Machine-learning estimates, not calculations

polar orthorhombic HfO₂ in Pca2₁, substitutional Al impurity at the Hf site paired with a Cr interstitial defect by ML-predicted HSE06 (remark: shallow levels aren't counted) -> (2-/3-) CTL above the VBM 5.58 eV